Surrogate-model predictions

* wurtzite ZnO, As_O-Cuᵢ pair: surrogate DFT-HSE06 binding energy (positive if they attract) (As_O(0) + Cu_i(+1) → As_O–Cu_i(+1)) 0.85 eV
* bixbyite In₂O₃ (Ia3̄), P_In-Si_In pair: ML-estimated DFT-HSE06 binding energy (positive if they attract) (P_In(+2) + Si_In(+1) → P_In–Si_In(+3)) 0.5 eV
* monoclinic HfO₂, In_Hf-Ni_Hf pair: ML-predicted DFT-HSE06 binding energy (positive if they attract) (In_Hf(-1) + Ni_Hf(0) → In_Hf–Ni_Hf(-1)) 0.24 eV
* cubic GaAs, Si_As-Liᵢ pair: estimated DFT-HSE06 binding energy (positive if they attract) (Si_As(-1) + Li_i(+1) → Si_As–Li_i(0)) 0.37 eV
* cubic CaF₂ (Fm3̄m), Nb_Ca-Se_F pair: ML-estimated DFT-HSE06 binding energy (positive if they attract) (Nb_Ca(+1) + Se_F(0) → Nb_Ca–Se_F(+1)) 2.09 eV
* zinc-blende ZnSe (F-43m), Zr on Zn's site next to interstitial H: estimated DFT-HSE06 binding energy (positive if they attract) (Fermi level at mid-gap) 0.49 eV
* zinc-blende ZnS (F-43m), B on Zn's site next to Ti on Zn's site: surrogate DFT-HSE06 binding energy (positive if they attract) (B_Zn(+1) + Ti_Zn(+2) → B_Zn–Ti_Zn(+3)) -0.59 eV
* monoclinic ZrO₂ (P2₁/c), In_Zr-Ni_Zr pair: ML-estimated DFT-HSE06 binding energy (positive if they attract) (Fermi level at the host's own trapped hole's level) 0.41 eV
* diamond cubic Si (Fd-3m), Be on Si's site next to interstitial Ni: ML-estimated DFT-HSE06 binding energy (positive if they attract) (between neutral defects) 1.15 eV
* 4H-SiC (P6₃mc), Pd_C-Oᵢ pair: ML-estimated DFT-HSE06 binding energy (positive if they attract) (Pd_C(+1) + O_i(0) → Pd_C–O_i(+1)) 1.34 eV
* α-quartz SiO2 (P3221), Mg on Si's site next to Sc on Si's site: ML-estimated DFT-HSE06 binding energy (positive if they attract) (Mg_Si(0) + Sc_Si(0) → Mg_Si–Sc_Si(0)) 2.72 eV
* monoclinic InGaZnO₄ (P2/m), Ge_Ga-W_In pair, an ordered alloy: surrogate DFT-HSE06 binding energy (positive if they attract) (between neutral defects) -0.34 eV
* β-Ga₂O₃, Ni_Ga-Sr_Ga pair: ML-predicted DFT-HSE06 binding energy (positive if they attract) (Ni_Ga(+1) + Sr_Ga(-1) → Ni_Ga–Sr_Ga(0)) 0.71 eV
* diamond-cubic Ge (Fd-3m), Te on Ge's site next to Zn on Ge's site: estimated DFT-HSE06 binding energy (positive if they attract) (between neutral defects) 2.95 eV
* cubic AlAs, Ge_Al-P_As pair: ML-predicted DFT-HSE06 binding energy (positive if they attract) (Ge_Al(+1) + P_As(0) + 2 e⁻ → Ge_Al–P_As(-1)) 0.1 eV
* beta-Si₃N₄, B_Si-C_N pair: ML-predicted DFT-HSE06 binding energy (positive if they attract) (between neutral defects) 1.9 eV